Rough figures, taken from calculations and perturbed at random

At the approximate HSE06 level, S on N's site next to a vacancy of Al in wurtzite AlN (P63mc) (remark: S_N–v_Al can rearrange into a lower defect; v_Al can rearrange into a lower defect) shows a binding energy for S_N⁺ + Va_Al⁻ → (S_N-Va_Al)⁰ (energy cost of separating the pair) of 2.52 eV. According to approximate HSE06, the Al–vacancy complex (Al_Zn–Va_O) in ZnO has a binding energy for p-type limit, EF = Ev (energy cost of separating the pair) of -1.24 eV. According to approximate HSE06, the Ga–O complex (Ga_In–Oᵢ) in c-In₂O₃ has a binding energy for Ga_In⁰ + Oᵢ⁰ → (Ga_In-Oᵢ)⁰ (energy cost of separating the pair) of 0.12 eV. At the approximate HSE06 level, Ga on Ti's site next to Nb on Ti's site in rutile TiO2 (P42/mnm) (remark: sensitive to the host's soft mode) shows a binding energy for Ga_Ti⁻ + Nb_Ti⁰ → (Ga_Ti-Nb_Ti)⁻ (energy cost of separating the pair) of 0.06 eV. At the approximate HSE06 level, N on P's site next to a vacancy of Ga in zinc-blende GaP (F-43m) (remark: N_P–v_Ga can rearrange into a lower defect; v_Ga can rearrange into a lower defect) shows a binding energy for N_P⁰ + Va_Ga²⁻ → (N_P-Va_Ga)²⁻ (energy cost of separating the pair) of 0.31 eV. At the approximate HSE06 level, the As–F complex (As_Si–F_C) in 4H-SiC (P6₃mc, hexagonal) shows a binding energy for As_Si⁺ + F_C⁰ → (As_Si-F_C)⁺ (energy cost of separating the pair) of 1.57 eV. At the approximate HSE06 level, the Be–Cd complex (Be_In–Cd_In) in InP (remark: the host may rearrange around Be_In–Cd_In(0)) shows a binding energy for Be_In⁻ + Cd_In⁻ + 2 h⁺ → (Be_In-Cd_In)⁰ (energy cost of separating the pair) of -0.07 eV. At the approximate HSE06 level, the F–In complex (F_O–In_Sn) in rutile SnO₂ (P4₂/mnm, tetragonal) shows a binding energy for F_O⁺ + In_Sn⁻ → (F_O-In_Sn)⁰ (energy cost of separating the pair) of 1 eV. At the approximate HSE06 level, the O–vacancy complex (O_N–Va_N) in beta-Si₃N₄ (remark: the host may rearrange around O_N–v_N(-4); O_N–v_N(-4) may not be converged; the host may rearrange around O_N(-3); some electrons of O_N(-3) may be the host's own) shows a binding energy for O_N³⁻ + Va_N⁻ → (O_N-Va_N)⁴⁻ (energy cost of separating the pair) of 0.88 eV. According to approximate HSE06, the C–Ge complex (C_O–Ge_Ga) in monoclinic Ga₂O₃ (remark: the host may rearrange around C_O–Ge_Ga(+7); C_O–Ge_Ga(+7) may not be converged; C_O(+5) may not be converged) has a binding energy for C_O⁵⁺ + Ge_Ga⁺ + h⁺ → (C_O-Ge_Ga)⁷⁺ (energy cost of separating the pair) of -0.65 eV. At the approximate HSE06 level, the Sr–vacancy complex (Sr_Hf–Va_O) in ordered Hf₀.₅Zr₀.₅O₂ (Pc, monoclinic) (chemically ordered alloy) (remark: the host may rearrange around Sr_Hf–v_O(+2)) shows a binding energy for Sr_Hf⁰ + Va_O²⁺ → (Sr_Hf-Va_O)²⁺ (energy cost of separating the pair) of 1.12 eV. According to approximate HSE06, the As–S complex (As_C–S_C) in C (Fd3̄m, cubic) (remark: As_C–S_C(+3) may not be converged) has a binding energy for As_C⁺ + S_C²⁺ → (As_C-S_C)³⁺ (energy cost of separating the pair) of -3.33 eV. According to approximate HSE06, the Y–vacancy complex (Y_Ca–Va_Ca) in cubic CaF₂ (remark: the host may rearrange around Y_Ca–v_Ca(+1); the host may rearrange around v_Ca(0)) has a binding energy for Y_Ca⁺ + Va_Ca⁰ → (Y_Ca-Va_Ca)⁺ (energy cost of separating the pair) of 0.22 eV. At the approximate HSE06 level, Al on Si's site next to Si on Hf's site in HfSiO4 (I41/amd) (remark: Al_Si–Si_Hf can rearrange into a lower defect) shows a binding energy for Al_Si⁻ + Si_Hf²⁻ → (Al_Si-Si_Hf)³⁻ (energy cost of separating the pair) of 0.04 eV. According to approximate HSE06, the Na–H complex (Na_Zn–Hᵢ) in zinc-blende ZnS (F4̄3m, cubic) has a binding energy for EF = Ev + Eg/2 (energy cost of separating the pair) of 1.37 eV. At the approximate HSE06 level, O on N's site next to a vacancy of B in h-BN (P63/mmc) (remark: v_B can rearrange into a lower defect) shows a binding energy for O_N⁺ + Va_B²⁻ → (O_N-Va_B)⁻ (energy cost of separating the pair) of 5.21 eV. According to approximate HSE06, Si on Ge's site next to Y on Ge's site in alpha-quartz GeO2 (P3121) (remark: Si_Ge–Y_Ge can rearrange into a lower defect; Y_Ge can rearrange into a lower defect) has a binding energy for Si_Ge⁰ + Y_Ge⁻ → (Si_Ge-Y_Ge)⁻ (energy cost of separating the pair) of 0.06 eV. At the approximate HSE06 level, the Ba–N complex (Ba_Hf–N_O) in baddeleyite-type HfO₂ shows a binding energy for Ba_Hf²⁻ + N_O⁺ → (Ba_Hf-N_O)⁻ (energy cost of separating the pair) of 2.12 eV. At the approximate HSE06 level, As on Ge's site next to a vacancy of Ge in diamond-cubic Ge (Fd-3m) shows a binding energy for As_Ge⁺ + Va_Ge³⁻ → (As_Ge-Va_Ge)²⁻ (energy cost of separating the pair) of 1.55 eV. At the approximate HSE06 level, the O–O complex (O_As–O_As) in AlAs (remark: the host may rearrange around O_As–O_As(-2)) shows a binding energy for O_As⁻ + O_As⁻ → (O_As-O_As)²⁻ (energy cost of separating the pair) of 0.55 eV. At the approximate HSE06 level, the Mg–Mg complex (Mg_Cu–Mg_Cu) in Cu₂O (Pn3̄m, cubic) shows a binding energy for Mg_Cu⁺ + Mg_Cu⁺ → (Mg_Cu-Mg_Cu)²⁺ (energy cost of separating the pair) of 0.32 eV. At the approximate HSE06 level, the Ta–vacancy complex (Ta_Zr–Va_O) in m-ZrO₂ shows a binding energy for Ta_Zr⁺ + Va_O⁺ → (Ta_Zr-Va_O)²⁺ (energy cost of separating the pair) of 0.12 eV. According to approximate HSE06, the Ge–P complex (Ge_Si–P_Si) in α-quartz SiO₂ has a binding energy for Ge_Si⁰ + P_Si⁺ → (Ge_Si-P_Si)⁺ (energy cost of separating the pair) of -0.2 eV. At the approximate HSE06 level, the C–Si complex (C_O–Si_Al) in corundum (Al₂O₃) shows a binding energy for C_O⁻ + Si_Al⁺ → (C_O-Si_Al)⁰ (energy cost of separating the pair) of 1.21 eV. At the approximate HSE06 level, Te on Si's site next to Zn on Si's site in diamond cubic Si (Fd-3m) shows a binding energy for neutral pair from neutral constituents (energy cost of separating the pair) of 2.81 eV. According to approximate HSE06, the Ca–S complex (Ca_Ga–S_N) in GaN has a binding energy for neutral pair from neutral constituents (energy cost of separating the pair) of 3.34 eV. At the approximate HSE06 level, the Ge–vacancy complex (Ge_La–Va_O) in hexagonal La₂O₃ (P3̄m1, trigonal) shows a binding energy for Ge_La³⁻ + Va_O⁰ → (Ge_La-Va_O)³⁻ (energy cost of separating the pair) of 1.54 eV. According to approximate HSE06, the S–vacancy complex (S_As–Va_As) in CuAu-type In₀.₅Ga₀.₅As (chemically ordered alloy) has a binding energy for S_As⁺ + Va_As⁺ + 2 e⁻ → (S_As-Va_As)⁰ (energy cost of separating the pair) of 0.27 eV. According to approximate HSE06, the Al–N complex (Al_Mg–N_O) in MgO has a binding energy for Al_Mg⁺ + N_O⁻ → (Al_Mg-N_O)⁰ (energy cost of separating the pair) of 1.01 eV. According to approximate HSE06, Sn on In's site next to a vacancy of Zn in InGaZnO4 (P2/m) (an ordered alloy) (remark: Sn_In–v_Zn can rearrange into a lower defect; the host may rearrange around v_Zn(0)) has a binding energy for neutral pair from neutral constituents (energy cost of separating the pair) of 2.36 eV. According to approximate HSE06, N on O's site next to Sr on La's site in rhombohedral LaAlO3 (R-3c) has a binding energy for neutral pair from neutral constituents (energy cost of separating the pair) of 1.15 eV. At the approximate HSE06 level, Cl on Te's site next to a vacancy of Te in ZnTe (F-43m) (remark: the host may rearrange around Cl_Te–v_Te(+1); v_Te can rearrange into a lower defect) shows a binding energy for Cl_Te⁺ + Va_Te⁰ → (Cl_Te-Va_Te)⁺ (energy cost of separating the pair) of 0.28 eV.